# Learned estimates of DFT results for possibly hypothetical materials (not calculations)

formula, symmetry, case, functional, remark, result
Ba3IrO5, Immm, -, ML-r2SCAN, without LO-TO splitting, maximum zone-center phonon frequency (no LO-TO splitting) 674 cm-1
Fe₅Co₂Ni, "I4/mmm, #139", -, ML-r2SCAN, -, incompressibility 195 GPa
amorphous Zn₀.₇₄B₀.₁₅Ba₀.₁₁O₁.₀₇₅, -, -, ML-r2SCAN+rVV10, a learned potential made the glass, Young's modulus E 69 GPa
SrHfS₃, "R3̄c, #167", -, ML-r2SCAN, -, effective mass of electrons 0.45 m₀
amorphous Si₀.₄₇Sc₀.₂₈Al₀.₂₅O₁.₇₃₅, -, -, ML-r2SCAN with HSE06's shift, a learned potential made the glass; this method failed a lab check, predicted Tauc band gap 6.08 eV
Ti₁₇MnO₃(112̄0) surface, "R3m, #160", -, ML-RPBE, -, energy of nitrogen adsorption with the revised Perdew–Burke–Ernzerhof (RPBE) functional -2.94 eV
CuV₂O₆, "P1̄, #2", -, ML-r2SCAN, -, effective mass of electrons 5.1 m₀
"amorphous SiSrOxNy (Si:Sr = 82:18, O:N = 89:11)", -, -, ML-r2SCAN, a learned potential made the glass, predicted Eg (with band tails) 3.73 eV
Mg5Ta3N8, C2/m, -, ML-r2SCAN, -, predicted band gap 0.00 eV
amorphous Mg₀.₅₅Al₀.₃₆Si₀.₀₉O₁.₂₇, -, -, ML-r2SCAN, a learned potential made the glass, predicted Eg (with band tails) 3.73 eV
Rh2MoIn, Pmma, (001) surface, ML-r2SCAN, -, work function 4.38 eV
cubic TiW(100) [bcc (100)]/orthorhombic Pb₃O₄(100) stack, -, -, ML-r2SCAN+rVV10 with HSE06 band edges, this method failed a lab check, n-type Schottky barrier height 0.00 eV